formula	space group	system	method	remark	result
Na₃Zr₂Si₂O₁₂As	Cc	-	ML-HSE	-	predicted band gap Eg 5.86 eV
BaY2O4	P-1	-	ML-r²SCAN	without LO-TO splitting	highest phonon wavenumber at q = 0 (without LO–TO splitting) 586 cm⁻¹
Ti(SO3)2	Pa-3	-	ML-HSE06, on the structure from r2SCAN+rVV10	-	electronic contribution to the relative permittivity at the HSE06 level 3.64
TiSb/c-BN (110)	-	-	ML-r²SCAN	-	specific interface energy γi 2.92 J/m²
CrSrP₂O₇(110) surface	P2₁/c	from the bulk band edges	ML-HSE	-	ionization potential 5.45 eV
Ba4Rh3C5	C2/m	C and Ba on each other's sites, charge: 0	ML-r²SCAN	-	total energy change on exchanging the positions of two nearby atoms 5.94 eV
Co-Ga-Sn compound Co₉Ga₈Sn₂	P4/mmm	-	ML-r²SCAN	-	shear modulus 70 GPa
BaCaV2O7	Pnma	(001) surface, from the bulk band edges	ML-HSE	-	ionization potential 8.32 eV